compound	functional	interface dipole barrier [eV]
hexagonal LaCu2(10-11) deposited on cubic Mg2Sn(111)	ML-r2SCAN+rVV10	-0.01
cubic YNiBi(110) deposited on cubic ZnSe(110)	ML-r2SCAN+rVV10	-0.91
rhombohedral NaErS2(10-14) deposited on hexagonal MoS2(0001)	ML-r2SCAN+rVV10	-0.09
cubic Xe(111) deposited on HfO2(010) [Pbca]	ML-r2SCAN+rVV10	-0.51
F-43m InSb(110) on F-43m ZnTe(110)	ML-r2SCAN+rVV10	-0.17
Pm-3m ZrIr3(111) on Fm-3m ZrO2(110), fit 2	ML-r2SCAN+rVV10	1.74
bcc Cr(111) deposited on monoclinic ScTaO4(010)	ML-r2SCAN+rVV10	0.31
orthorhombic Ba5Sb4(100) deposited on rhombohedral RbTbSe2(10-11)	ML-r2SCAN+rVV10	1.56
cubic NaCl(100) deposited on hexagonal CdS(10-10)	ML-r2SCAN+rVV10	-1.12
orthorhombic CaNb2O4(100) deposited on cubic CuCl(110)	ML-r2SCAN+rVV10	-0.64
cubic InP(111)B deposited on orthorhombic K2PtS2(013)	ML-r2SCAN+rVV10	1.58
rhombohedral MoB2(10-14) deposited on scheelite-type ZrGeO4(001)	ML-r2SCAN+rVV10	0.47
cubic MgAu(100) deposited on orthorhombic CaH2(100)	ML-r2SCAN+rVV10	0.85
trigonal BaSb2O6(11-20) deposited on cubic CaTe(100)	ML-r2SCAN+rVV10	0.44
cubic Ag3PO4(110) deposited on hexagonal GaN(11-20)	ML-r2SCAN+rVV10	-0.58
Fd-3m ZrMo2(110) on R-3m GaGeTe(0001), fit 2	ML-r2SCAN+rVV10	-0.49
I4/mmm SrGa4(101) on Pm-3m Mg3NF3(100)	ML-r2SCAN+rVV10	1.15
rhombohedral BaGeF6(11-20) deposited on orthorhombic InI(010)	ML-r2SCAN+rVV10	0.04
cubic YB6(110) deposited on 6H SiC(10-10)	ML-r2SCAN+rVV10	0.10
fcc Pd(111) deposited on cubic Dy2O3(110)	ML-r2SCAN+rVV10	2.10
Pm-3m LaSn3(100) on Fm-3m CaF2(111)	ML-r2SCAN+rVV10	0.93
tetragonal SnO(001) deposited on tetragonal PbTiO3(100)	ML-r2SCAN+rVV10	-0.52
zircon-type TaBO4(110) deposited on SnSe(010) [Cmcm]	ML-r2SCAN+rVV10	0.55
R-3m CdCN2(11-20) on F-43m ErAuSn(110)	ML-r2SCAN+rVV10	-0.58
Pm-3m ScAl3(110) on I41/amd BaCu2O2(100)	ML-r2SCAN+rVV10	1.31
tetragonal NbAs(001) deposited on tetragonal CaO2(001)	ML-r2SCAN+rVV10	-0.47
Fm-3m Li2Te(111) on Fm-3m LiCl(100)	ML-r2SCAN+rVV10	0.02
orthorhombic Ca3VN3(001) deposited on chalcopyrite AgAlTe2(110)	ML-r2SCAN+rVV10	-1.53
monoclinic SrAl4O7(001) deposited on monoclinic Cu2SiSe3(010)	ML-r2SCAN+rVV10	-1.09
cubic HfO2(111) deposited on cubic CsPbF3(100)	ML-r2SCAN+rVV10	1.54
hexagonal NbSe2(0001) deposited on rhombohedral BaNiF6(11-20)	ML-r2SCAN+rVV10	-1.32
P-31m CaSb2O6(10-12) on Pm-3m BaSnO3(100)	ML-r2SCAN+rVV10	1.03